non-crystalline AsSbTe (atomic ratio As:Sb:Te = 5:8:87) by ML-r2SCAN+rVV10 (remark: a learned potential made the glass) → Young's modulus 19.6 GPa
CrO6PaPd (space group #163) by ML-r2SCAN, quasi-harmonic to first order → r²SCAN orientation-averaged coefficient of linear thermal expansion at 300 K 5.1 10⁻⁶/K
LaInO3/PbZrO3 on La0.5Bi0.5InO3(001) by an ML model of a dielectric-dependent hybrid+SOC (remark: this method failed a lab check) → conduction band offset ΔEc (positive if lower in LaInO3) -0.70 eV
a-La0.7B0.3O1.5/GaN by ML-r2SCAN with hybrid band edges (remark: a learned potential made the glass; this method failed a lab check) → conduction-band offset ΔEc (La0.7B0.3O1.5 minus GaN) 2.17 eV
SnGeO4 (space group Cmmm), Nb on Ge's site by an ML model of the study of a defect (r2SCAN, against HSE06's band edges, with one trapped carrier's self-interaction removed) (remark: further charges may be stable) → mid-gap defect formation energy in the most favourable chemical-potential limit -0.45 eV
In2O10STe2 (space group #14), oxygen-site bromine by ML-r2SCAN+rVV10 with HSE06 band edges (remark: further charges may be stable) → (+/0) donor level above the valence band 3.22 eV
NaNbO3 (space group #62) by ML-PBE0 (remark: without LO-TO splitting) → highest-frequency Γ mode without LO–TO splitting 926 1/cm
RbLaS2(10-14) on top of SrF2(111), fit 2 by ML-r2SCAN+rVV10 with HSE06 band edges → valence band offset ΔEv (positive if lower in SrF2) 4.25 eV
Bi2S3 (space group #164), sulfur self-interstitial by ML-DD-RSH-CAM (remark: further charges may be stable) → (+/0) donor level above the valence band 0.62 eV
MoMn2 (space group Immm), (110) surface by an ML model of the study of adsorption in HSE06 (starting from r2SCAN+rVV10's structures) → HSE06 adsorption energy of CO -2.00 eV
O32Si3Sr20Th3 (space group #9) by ML-r²SCAN → electronic contribution to the dielectric constant 3.36
Ga0.1875In0.8125As–AlAs heterointerface grown on GaAs(001) by ML-HSE06+SOC (remark: this method failed a lab check) → valence band offset ΔEv (positive if lower in AlAs) 0.84 eV
Ge5Ru4Si4 (space group I4/m), Ge and Ru on each other's sites, charge: 0 by ML-r²SCAN → site-exchange energy for two neighboring atoms 2.77 eV
C2Mo3 (space group #12) by ML-GGA-PBEsol → ρ(300 K) 84 μΩ·cm
Ge3Th2 (space group #230) by ML-r²SCAN (remark: without LO-TO splitting) → highest-frequency Γ mode without LO–TO splitting 188 1/cm
AuIr (space group #63), (001)-oriented surface by ML-r²SCAN → specific surface energy 1.25 J/m2
In in hcp Co at 400 K by ML-r²SCAN → Gibbs free energy of grain boundary segregation -0.60 eV
MgBaSe2 (space group P-4m2), (112) surface by ML-r2SCAN+rVV10 → specific surface energy 0.55 J/m2
ordered CdTe0.2S0.8 (space group #119), cadmium-site copper by ML-r2SCAN+rVV10 with HSE06 band edges (remark: further charges may be stable) → (0/−) acceptor level above the valence band 0.62 eV
FeZn on amorphous HfO2 by ML-r²SCAN (remark: a learned potential made the glass; this method failed a lab check) → effective work function 3.77 eV
SrGd2O4(001) with a BaF2(111) overlayer by ML-r2SCAN+rVV10 (remark: this method failed a lab check) → W_sep 0.83 J/m2
Ni2ZnGe3 (space group R-3m), (0001) surface by an ML model of the study of adsorption in HSE06+D4 (starting from r2SCAN's structures) → HSE06-D4 Ead of H 0.03 eV
amorphous Zr68Y32 oxide by ML-r2SCAN+rVV10 (remark: a learned potential made the glass) → density ρ 5.42 g/cm³
BaZrS3 (space group Pnma), interstitial H, in the growth that favours it most by ML-r2SCAN+rVV10 with HSE06 band edges (remark: further charges may be stable) → defect formation energy E^f for a mid-gap Fermi level 0.60 eV